# Surrogate-model predictions

[ML-r2SCAN+rVV10 with HSE06 band edges] 1L SnS₂ in contact with Mo (110) (remark: this method failed a lab check): electron barrier = 0.98 eV
[ML-r²SCAN] largely disordered Tc3Pb on amorphous Al2O3 with 2 O/nm² between them (remark: a learned potential made the glass): unrelaxed work of separation = 1.46 J/m²
[ML-r²SCAN] Zr₃Pd/a-ZrO₂ stack (remark: a learned potential made the glass; this method failed a lab check): effective work function = 3.70 eV
[ML-r2SCAN on a learned potential's paths] NbTa₃Na₄O₁₂ (R3), Na vacancy (Va_Na) diffusion, ion charge: 1, path: the easiest: migration barrier = 1.20 eV